Compound  Symmetry  Case  Functional  Remark  Result
Mn5Ni4O12  C2/c, no. 15  -  ML-r2SCAN+U  -  mh 3.7 mₑ
Nb3Al3N16  I4/mmm, no. 139  -  ML-r2SCAN meta-GGA  -  estimated bandgap energy 0.00 eV
Pt(111) on LiGaO2(100) (β-NaFeO2 structure)  -  -  ML-r2SCAN+rVV10  this method failed a lab check  separation work 1.90 J m⁻²
(110)-oriented cubic indium mononitride surface  -  -  an ML model of the study of adsorption in HSE06+D4 (starting from r2SCAN's structures)  -  O* adsorption energy ΔE_ads (hybrid DFT, HSE06+D4) 2.22 eV
Y12AgP2Ru6  Immm, no. 71  -  ML-r2SCAN meta-GGA  -  r2SCAN plasma frequency 2.04 eV
ordered In0.5Ga0.5S  P6_3mc, no. 186  -  ML-HSE06 with spin-orbit coupling where it matters, over all directions  -  effective mass of electrons 0.262 mₑ
Rb2AlHF4  P4/mmm  -  ML-r2SCAN meta-GGA  -  mh 4.9 mₑ
P42/mnm GeO2(100) on I4mm Pb2ZrTiO6(110) [perovskite (100)]  -  -  ML-r2SCAN+rVV10 with HSE06 band edges  -  valence band offset (film relative to the substrate) -1.42 eV
Mg3Sn4Pb2O15  I-4, no. 82  -  ML-r2SCAN meta-GGA  -  ε(0) 14.2
K2VSe2S  P-1, no. 2  phosphorus-on-sulfur substitution  an ML model of the study of a defect (r2SCAN, against HSE06's band edges, with one trapped carrier's self-interaction removed)  further charges may be stable  defect formation energy at mid-gap under the most favorable growth conditions 1.33 eV
Cs3Sb2I6Br2Cl  R-3, no. 148  -  ML-r2SCAN+rVV10  -  effective mass of electrons 0.41 mₑ
(110)-oriented lutetium disilicate surface  P4_32_12, no. 96  from the bulk band edges  ML-HSE06 hybrid DFT  -  IP 8.40 eV
zirconium  P6_3/mmc, no. 194  dilute Ti solute  ML-r2SCAN meta-GGA  -  dissolution energy from the elemental solute 0.26 eV
(11-21)-oriented AlGeS surface  P-3m1, no. 164  -  ML-r2SCAN+rVV10  -  IP 4.99 eV
Sr2MgSO6  Fm-3m, no. 225  -  ML-r2SCAN meta-GGA  -  ε(0) 13.3
Rb2YGaCl6  R-3  -  ML-HSE06 hybrid DFT  -  estimated bandgap energy 4.50 eV